{"formula": "GdNb(PO4)2", "sg": "C2", "xc": "ML-r2SCAN+U", "electron density of states mass [m_e]": 11}
{"formula": "N2 O6 Sn1", "sg": "P21/c, #14", "xc": "ML-r2SCAN+rVV10", "electron density of states mass [m_e]": 6}
{"formula": "B6 Mn1 O12 Sr2", "sg": "R-3, #148", "xc": "ML-r2SCAN+U", "electron density of states mass [m_e]": 0.5}
{"formula": "Cl21 H2 Hg9 I1 Tl4", "sg": "P42/m, #84", "xc": "ML-r2SCAN+rVV10", "electron density of states mass [m_e]": 0.8}
{"formula": "Au1 Bi1 Hf1 Te4", "sg": "Cc, #9", "xc": "ML-r2SCAN+rVV10", "electron density of states mass [m_e]": 1.0}
{"formula": "Co1 O6 Ta1 Zr1", "sg": "P42nm, #102", "xc": "ML-r2SCAN+U", "electron density of states mass [m_e]": 4}
{"formula": "F6 Ga1 P1", "sg": "R32, #155", "xc": "ML-r2SCAN", "electron density of states mass [m_e]": 2.2}
{"formula": "Am1 Ca3 O9 Sc2", "sg": "P-3m1, #164", "xc": "ML-r2SCAN", "electron density of states mass [m_e]": 9}
{"formula": "ordered Na0.8Li0.2At", "sg": "R-3m, #166", "xc": "ML-r2SCAN+rVV10", "electron density of states mass [m_e]": 0.22}
{"formula": "C12H10Cl3N3O2", "sg": "P-1, #2", "xc": "ML-r2SCAN+rVV10", "electron density of states mass [m_e]": 7}
{"formula": "Ba2 O5 Rb1 Sb1", "sg": "Immm, #71", "xc": "ML-r2SCAN", "electron density of states mass [m_e]": 0.5}
{"formula": "Ag1 Se2 Si1", "sg": "P2/m, #10", "xc": "ML-r2SCAN", "electron density of states mass [m_e]": 0.6}
{"formula": "Tl2PdBr6", "sg": "I4/mmm", "xc": "ML-r2SCAN+rVV10", "electron density of states mass [m_e]": 0.8}
{"formula": "Ca5O(OH)8", "sg": "P-3m1", "xc": "ML-r2SCAN+rVV10", "electron density of states mass [m_e]": 0.5}
{"formula": "MnCo2F8", "sg": "P-1", "xc": "ML-r2SCAN+U+rVV10", "electron density of states mass [m_e]": 11}
{"formula": "Cs3HfVNi3O10", "sg": "P1", "xc": "ML-r2SCAN+U", "electron density of states mass [m_e]": 10}
{"formula": "Br9 Cu1 H16 I1 O8 Sn24", "sg": "P-1, #2", "xc": "ML-r2SCAN+rVV10", "electron density of states mass [m_e]": 2.5}
{"formula": "ordered Mg0.5Zn0.5I2", "sg": "R-3m, #166", "xc": "ML-r2SCAN+rVV10", "electron density of states mass [m_e]": 1.0}
{"formula": "Be1 Cu1 S3 Sc1", "sg": "P21/m, #11", "xc": "ML-r2SCAN", "electron density of states mass [m_e]": 1.0}
{"formula": "Br8 Cs1 Li1 U1 V1", "sg": "Pnnm, #58", "xc": "ML-r2SCAN+U", "electron density of states mass [m_e]": 8}
{"formula": "CsGaTe3", "sg": "P21/c", "xc": "ML-r2SCAN+rVV10", "electron density of states mass [m_e]": 2.4}
{"formula": "Ba3 Li7 Mo1 S16 Si3 Ti1", "sg": "Imma, #74", "xc": "ML-r2SCAN+rVV10", "electron density of states mass [m_e]": 4}
{"formula": "H4 Li1 N2 Rb1", "sg": "P6222, #180", "xc": "ML-r2SCAN", "electron density of states mass [m_e]": 0.5}
{"formula": "Y17ClO25F4", "sg": "P21/c", "xc": "ML-r2SCAN", "electron density of states mass [m_e]": 1.7}
{"formula": "Ce1 La1 N3", "sg": "P21/c, #14", "xc": "ML-r2SCAN", "electron density of states mass [m_e]": 7}
{"formula": "As4 Se7 Sn1", "sg": "P-3m1, #164", "xc": "ML-r2SCAN+rVV10", "electron density of states mass [m_e]": 0.4}
{"formula": "F4 In1 Li1", "sg": "Cmmm, #65", "xc": "ML-r2SCAN", "electron density of states mass [m_e]": 0.6}
{"formula": "Ge1 O6 Rh1 Ta1", "sg": "Pna21, #33", "xc": "ML-r2SCAN+U", "electron density of states mass [m_e]": 2.2}
{"formula": "Ca3 O13 Sr2 V3", "sg": "P63/m, #176", "xc": "ML-r2SCAN+U", "electron density of states mass [m_e]": 11}
{"formula": "Ir1 Mo1 S2 Se2", "sg": "P-3m1, #164", "xc": "ML-r2SCAN+rVV10", "electron density of states mass [m_e]": 2.3}
{"formula": "In3 Na7 P2 Rb6 Sb6", "sg": "Ibam, #72", "xc": "ML-r2SCAN+rVV10", "electron density of states mass [m_e]": 0.4}
{"formula": "RaSr2Gd2ZrO8", "sg": "Imma", "xc": "ML-r2SCAN", "electron density of states mass [m_e]": 0.8}